Estimates from a network trained on simulations for possibly hypothetical materials (not first-principles results)

Crystal; Symmetry; System; Theory; Remark; Result
MgGa2GeN4; I-42m; at 300 K; ML-r2SCAN; -; phonon thermal conductivity of the isotopically pure crystal 100 W/m·K
amorphous Zr82Ba9Hf9 oxide; -; -; ML-r²SCAN with HSE06's shift; "a learned potential made the glass; this method failed a lab check"; estimated Tauc band gap 5.16 eV
trigonal SiO2(01-11) covered by MnAs(10-11), fit 3; -; -; ML-r²SCAN+rVV10 with HSE06 band edges; this method failed a lab check; Schottky barrier height for electrons 3.29 eV
Sc4SbN2Ag; P-6m2; -; ML-r2SCAN; -; ħω_p 3.70 eV
interface of β-Al0.5Sc0.25Lu1.25O3 with β-AlInxGa1−xO3 (x = 0.5) grown on β-Ga2O3(010); -; -; an ML model of a dielectric-dependent hybrid with spin–orbit coupling; this method failed a lab check; valence band offset Ev(β-Al0.5Sc0.25Lu1.25O3) − Ev(β-AlIn0.5Ga0.5O3) 0.62 eV
Sr4LaTe5; I4/mmm; -; ML-r²SCAN+rVV10, quasi-harmonic to first order; -; average linear CTE at 300 K (r2SCAN) 12.8 ×10⁻⁶ K⁻¹
(02-1)-oriented Ca2SrB18 surface; P-1; -; an ML model of the study of adsorption in HSE06 (starting from r²SCAN's structures); -; HSE06 ΔE_ads(O) -2.07 eV
SrIrTlH6; F-43m; -; ML-r2SCAN; -; electron effective mass 0.54 m₀
(11-20)-oriented Y6ZnGa5Cu3Pd6 surface; R-3m; -; ML-r2SCAN; -; electron work function 3.70 eV
(100)-oriented ZrGaGe surface; I41/amd; -; ML-PBEsol; -; electron work function 4.11 eV
Mg6HfO8; Fm-3m; -; ML-r2SCAN; -; average linear thermal expansion coefficient at 300 K 11.5 ×10⁻⁶ K⁻¹
TiSn4O10; P-1; -; ML-r2SCAN; -; static dielectric constant ε0 18.0
interface of Al0.5Ga0.5As0.5Sb0.5 with InAs1−xPx (x = 0.625) grown on InP(001); -; -; ML-HSE06 with spin–orbit coupling; this method failed a lab check; conduction band offset Ec(InAs0.375P0.625) − Ec(Al0.5Ga0.5As0.5Sb0.5) -0.84 eV
Sr3Cu2Fe2O5S2; I4/mmm; at 300 K; ML-r2SCAN; -; phonon thermal conductivity of the isotopically pure crystal 1.85 W/m·K
KLa2Y2In2N3; R-3m; -; ML-r2SCAN; -; intrinsic resistivity at 300 K 58 micro-ohm cm
CaPbMgTeO6; P21; -; ML-r²SCAN+rVV10; -; elastic shear modulus 71 GPa
GeC; F-43m; Mn substituting for Ge; an ML model of the study of a defect (r²SCAN, against HSE06's band edges); further charges may be stable; defect formation energy at mid-gap under the most favorable growth conditions 2.01 eV
(100)-oriented BaZn3S4 surface; P-43m; from the bulk band edges; ML-r²SCAN+rVV10; -; valence band maximum below the vacuum level 4.90 eV
SrCN2(01-12)/SrTiN2(001) heterojunction; -; -; ML-r²SCAN+rVV10 with HSE06 band edges; -; valence band offset Ev(SrCN2) − Ev(SrTiN2) -1.77 eV
ordered HgGeAs0.5P1.5; C2; vacancy on the Hg sublattice; ML-r²SCAN with HSE06 band edges; further charges may be stable; (1-/0) acceptor level above the valence band 0.06 eV
HgCdTe2(100) [zincblende (110)]/InSe(0001) (P63/mmc) interface, fit 2; -; -; ML-r²SCAN+rVV10; this method failed a lab check; work of separation (WoS) 0.17 J/m2
LiCaTl; P-6m2; -; ML-r2SCAN; -; ΔHf -0.38 eV per atom
ordered Hg0.25Zn0.75Te; Pmn21; Mn substituting for Te; ML-r²SCAN+rVV10 with HSE06 band edges; further charges may be stable; (1-/0) acceptor level above the valence band 0.85 eV
HgCdSiSe4; I-4; Cu substituting for Hg; an ML model of the study of a defect (r²SCAN+rVV10, against HSE06's band edges, with one trapped carrier's self-interaction removed); further charges may be stable; defect formation energy at mid-gap under the most favorable growth conditions 0.32 eV